compound; symmetry; case; method; remark; result
HfO2 with a Ca3Au overlayer, interfacial oxygen 2 nm⁻²; -; -; ML-r2SCAN; a learned potential made the glass; unrelaxed interfacial separation energy per unit area 2.91 J m⁻²
HfMgSb2O8; Immm; -; ML-r2SCAN; -; ion-clamped dielectric constant 3.93
amorphous Ge39Te51Se10; -; -; ML-r2SCAN; a learned potential made the glass; static relative permittivity 25.4
SrGaN (strontium gallium nitride); P4/nmm; Sr and Ga on each other's sites, charge: 0; ML-r2SCAN; -; ΔE for site exchange of a nearby atom pair 3.52 eV
intermetallic Mn2Co3PdPt5; C2; Pt and Mn on each other's sites, charge: 0; ML-r2SCAN; -; ΔE for site exchange of a nearby atom pair 0.17 eV
KBr(100) on a CaMg2N2(10-11) substrate, lattice match 3; -; -; ML-r²SCAN+rVV10 with HSE06 band edges; -; valence band offset Ev(KBr) − Ev(CaMg2N2) -3.39 eV
TcVN4H4; Pm; -; ML-HSE06; -; predicted band-gap energy 1.63 eV
Sr7H12Cl2; P-6; -; ML-r2SCAN; -; predicted band-gap energy 4.29 eV
KAsS2; P1; neutral As monovacancy, As-rich regime; ML-r²SCAN+rVV10; -; E_f 1.39 eV
Rb3Fe5O9 (rubidium iron oxide); C2/c; -; ML-r²SCAN+U; -; hole effective mass 8.4 m0
SrMg3O4 (strontium magnesium oxide); I4/mmm; (100) surface; ML-r2SCAN; -; ionization potential (IP) 4.07 eV
ScCo2As2 (scandium cobalt arsenide); P4/nmm; (001) surface; ML-r2SCAN; -; WF 4.23 eV
Hf2Te3 (hafnium telluride); P-3m1; -; ML-PBEsol; -; room-temperature resistivity 83 uOhm cm
Hf7BeGa7Ni7Ge; Pnma; -; ML-r2SCAN; -; ΔHf -0.63 eV per atom
Ag2Cu3F10 (silver copper fluoride); P1; Cu and Ag on each other's sites, charge: 0; ML-r²SCAN+U; -; ΔE for site exchange of a nearby atom pair 0.44 eV
SiC; P6_3mc; substitutional B impurity at the C site, growth conditions most conducive to defect formation; ML-r²SCAN with HSE06 band edges; further charges may be stable; energy of defect formation with the Fermi level at the gap centre 1.44 eV
HfSnO4; Cmmm; Mn on Sn's site; ML-HSE06; further charges may be stable; ε(+/0) − Ev 0.20 eV
Pd7SBi13; Cmc21; (100) surface; ML-r2SCAN; -; adsorption energy of COOH calculated with the r²SCAN functional -0.31 eV
La3In on top of InAlP2(110); -; -; ML-r2SCAN; -; interfacial energy γ -1.88 J m⁻²
BeZnAs4 (beryllium zinc arsenide); C2; -; ML-HSEsol; -; ion-clamped dielectric constant 10.8
intermetallic Ir2Cu2Zn3; P-1; (01-2) surface; ML-r2SCAN; -; WF 4.84 eV
Zn3GeO4; P212121; (110) surface; ML-r2SCAN; -; ionization potential (IP) 5.81 eV
CdGeP2; I-42d; substitutional Li impurity at the Cd site, growth conditions most conducive to defect formation; ML-r²SCAN with HSE06 band edges; further charges may be stable; energy of defect formation with the Fermi level at the gap centre 0.26 eV
Al0.9375In0.0625N–GaN heterointerface on a (0001) Al0.5Ga0.5N substrate; -; -; ML-HSE06 + spin-orbit coupling; this method failed a lab check; conduction band offset Ec(GaN) − Ec(In0.0625Al0.9375N) -0.99 eV